Machine-learning estimates, not calculations

rhombohedral RbHoSe2(10-14) covered by orthorhombic MgB4(101)
functional: ML-r2SCAN+rVV10
work of separation: 1.38 J m-2

hexagonal LiPd(0001) covered by hexagonal Ti2AlC(0001)
functional: ML-r2SCAN+rVV10
work of separation: 4.49 J m-2

P42/mnm RuO2(110) on Fm-3m LaTe(100)
functional: ML-r2SCAN+rVV10
work of separation: 3.5 J m-2

P63/mmc Sr(0001) on Fm-3m Al(100)
functional: ML-r2SCAN+rVV10
work of separation: 1.55 J m-2

La(111)–ThO2(110) (fluorite type) interface
functional: ML-r2SCAN+rVV10
remark: this method failed a lab check: a work of adhesion's change between two substrates
work of separation: 1.46 J m-2

cubic BaSnO3(110) covered by cubic V3Sn(110)
functional: ML-r2SCAN+rVV10
remark: this method failed a lab check: work of separation
work of separation: 3.91 J m-2

rhombohedral AgScO2(0001) covered by cubic ZrN(100)
functional: ML-r2SCAN+rVV10
remark: this method failed a lab check: work of separation
work of separation: 1.5 J m-2

orthorhombic Ni2Ge(100) covered by L12 ScRh3(110)
functional: ML-r2SCAN+rVV10
work of separation: 4.16 J m-2

cubic FeNi3(100) covered by body-centered tetragonal In(001)
functional: ML-r2SCAN+rVV10
work of separation: 2.72 J m-2

cubic Nb3Sn(110) covered by cubic LaCd(110)
functional: ML-r2SCAN+rVV10
work of separation: 2.88 J m-2

cubic YP(100) covered by C15 ScNi2(111)
functional: ML-r2SCAN+rVV10
work of separation: 2.44 J m-2

rhombohedral RbSmSe2(10-14) covered by half-Heusler LiAlGe(110)
functional: ML-r2SCAN+rVV10
work of separation: 0.67 J m-2